Neural-network predictions (not simulated directly):

Formula; Space group; Case; Theory; Remark; Result
V12RhSn3; Pmmm; -; ML-r²SCAN; -; shear modulus G 74 GPa
Li3GeS2; P-3m1; -; ML-HSEsol; without LO-TO splitting; highest-frequency Γ mode without LO–TO splitting 473 1/cm
amorphous Si42La34Ca15B9 oxynitride with 28% N; -; -; ML-r²SCAN with HSE06's shift; "a learned potential made the glass; this method failed a lab check"; predicted optical band gap (Tauc) 4.4 eV
amorphous Si0.7Hf0.3OxNy (N/(N+O) = 0.63); -; -; ML-r²SCAN; a learned potential made the glass; static dielectric constant ε_0 11
In2Cu7Sn2Sb2; P4/mmm; -; ML-r²SCAN; -; predicted band gap 0.0 eV
C4H11N9O8; P-1; -; ML-r²SCAN+rVV10; -; formation energy from the elements -0.3 eV atom⁻¹
In4Ge4Si4AsP3; P21; -; ML-r²SCAN+rVV10; -; formation energy from the elements -0.1 eV atom⁻¹
Pb3Bi2Te6; Fd-3m; at 300 K; ML-r²SCAN; -; κ_L (isotopically pure) 0.7 W/mK
Ca4HfZrTi2N8; P1; -; ML-r²SCAN; -; predicted band gap 0.9 eV
P12VO12; P63/mmc; -; ML-r²SCAN; -; shear modulus G 15 GPa
BaPd3P3; P63/m; neutral phosphorus vacancy defect (VP), P-rich; ML-r²SCAN; -; ΔE_f 1.3 eV
amorphous Y61Sb39; -; -; ML-r²SCAN with HSE06's shift; "a learned potential made the glass; this method failed a lab check"; predicted optical band gap (Tauc) 2.2 eV
amorphous Ir46Al22La19Ta13 oxide; -; -; ML-r²SCAN+rVV10; a learned potential made the glass; density (d) 7.2 g/cm3
LaYTe3; Cmcm; substitutional praseodymium impurity at the lanthanum site (PrLa), in the growth that favours it most; ML-r²SCAN+rVV10 with HSE06 band edges; further charges may be stable; E_form (E_F at midgap) 0.1 eV
BaFe2(SeO3)4; Pm; -; ML-r²SCAN+U and HSE06; -; static k value 12
CuAu (101)–MgTiO3 (0001) interface; -; -; ML-r²SCAN+rVV10 with HSE06 band edges; -; n-type SBH 2.5 eV
amorphous Mg0.78Ba0.22O; -; -; ML-r²SCAN with HSE06's shift; "a learned potential made the glass; this method failed a lab check"; predicted optical band gap (Tauc) 4.3 eV
(120) Cs3SmP2S8 surface; P21/c; -; ML-r²SCAN+rVV10; -; surface energy γ 0.3 J m⁻²
crystalline Ta3ZrC4 electrode on amorphous HfO2; -; -; ML-r²SCAN; a learned potential made the glass; unrelaxed W_ad 1.9 J m⁻²
TlRe6Pd3Br2Cl7; Ima2; -; ML-r²SCAN and r²SCAN+rVV10; -; ε_∞ 7.0
Ga4Sb3N; P-43m; neutral Sb vacancy, Sb-rich; ML-r²SCAN; -; ΔE_f 1.5 eV
Ta6Au8Be15; Fm-3m; (100) surface; ML-RPBE; -; RPBE adsorption energy of H -0.8 eV
single-layer PbI2/AuAl2 (111); -; -; ML-r²SCAN+rVV10; -; work per unit area to rigidly separate the interface 0.3 J m⁻²
single-layer SnO/TiTe2; -; -; ML-r²SCAN+rVV10; -; work per unit area to rigidly separate the interface 0.2 J m⁻²
interface between Ti2Cu3 and CdTe (001); -; -; ML-r²SCAN; -; interfacial energy 0.2 J m⁻²
C9H11Br2NO2; P-1; hydrogen-on-bromine antisite (HBr); ML-HSE06; further charges may be stable; acceptor ionization energy (0/-1) 3.4 eV
Sc4ZnInGaTe2Se8; P1; -; ML-r²SCAN and r²SCAN+rVV10; -; ε_∞ 8.0
CaAg; Pnma; Ag and Ca on each other's sites, charge: 0; ML-r²SCAN; -; energy cost of swapping two nearby atoms 2.0 eV
parawollastonite-type CdSiO3; -; silicon vacancy diffusion, ion charge: 2, path: the easiest; ML-HSE06 on a learned potential's paths; -; migration barrier E_m 2.0 eV
(10-11) NaMg4P3 surface; P-6; -; an ML model of the study of adsorption in HSE06+D4 (starting from r²SCAN's structures); -; energy change on sulfur adsorption using the HSE06 hybrid functional with Grimme's D4 dispersion -1.0 eV
Sr2GeS4; P21/m; substitutional tungsten impurity at the germanium site (WGe); ML-HSE06; further charges may be stable; transition level ε(+1/0) measured from the VBM 2.1 eV
Y2Al12GeBi3Pd19; Pm-3m; -; ML-r²SCAN; -; formation energy from the elements -0.8 eV atom⁻¹